Compound; Space group; Method; Resistivity ρ at 300 K [μΩ cm]
Fe6Sn5Co2; P-62m, no. 189; ML-PBEsol+SOC; 40.8
ScFe2Si2; Pmm2, no. 25; ML-r2SCAN meta-GGA; 37.5
YMo6Si6; P6/mmm, no. 191; ML-DFT (PBEsol); 49
LiB8; P6/mmm, no. 191; ML-r2SCAN meta-GGA; 15.1
Hf4C3S; P63/mmc, no. 194; ML-PBEsol+SOC; 23.2
Sc10CoNi3Bi2; C2/c, no. 15; ML-r2SCAN meta-GGA; 196
La8CuIn2; C2/m, no. 12; ML-r2SCAN meta-GGA; 185
SrNi3Zn6; R3m, no. 160; ML-PBEsol+SOC; 24.4
Sr3Mg12AlGa3Pd5; Pmm2, no. 25; ML-r2SCAN meta-GGA; 25.8
Ti3As2Te; P63/mmc, no. 194; ML-r2SCAN meta-GGA; 50
Zr3Te4; P-3m1, no. 164; ML-r2SCAN meta-GGA; 128
Ti4V4Re2S3O3; I41md, no. 109; ML-r2SCAN meta-GGA; 57
Hf4VZn3; P4/mmm, no. 123; ML-r2SCAN meta-GGA; 69
Tb2Pt4P; P4/mmm, no. 123; ML-r2SCAN meta-GGA; 34.5
Zr4Cu15Si2Te14S7; Pm; ML-r2SCAN meta-GGA; 126
Y6CoSb2; P-62m, no. 189; ML-r2SCAN meta-GGA; 117
Zr2Rh2Ga; Immm, no. 71; ML-r2SCAN meta-GGA; 46.1
BaAg2Sb2; P4/nmm, no. 129; ML-r2SCAN meta-GGA; 26.4
La5ZrCoGe6; P-6; ML-DFT (PBEsol); 158
Hf6RuAl2; P-62m, no. 189; ML-DFT (PBEsol); 72
MgZr2Nb3N5; Cm; ML-r2SCAN meta-GGA; 59
ScPdPtCu; I-4m2, no. 119; ML-DFT (PBEsol); 7.6
CaZrNi4Sb; P-3m1, no. 164; ML-PBEsol+SOC; 44.0
LiSi2; I4/mmm, no. 139; ML-r2SCAN meta-GGA; 10.5
AgIr5; P2/m; ML-DFT (PBEsol); 11.1
LuCu2Ba; Fm-3m, no. 225; ML-r2SCAN meta-GGA; 29.8
V7CrGa4N4; P63mc, no. 186; ML-r2SCAN meta-GGA; 72
MnAl10V10Mo; P63/mmc, no. 194; ML-r2SCAN meta-GGA; 84
ScCu2Ni4Ag2Au2; P63/mmc; ML-r2SCAN meta-GGA; 11.1
LaNiGe2; Cmcm, no. 63; ML-r2SCAN meta-GGA; 26.4
IrAs; Pnma, no. 62; ML-r2SCAN meta-GGA; 61
MnW; Pm-3m, no. 221; ML-PBEsol+SOC; 22.3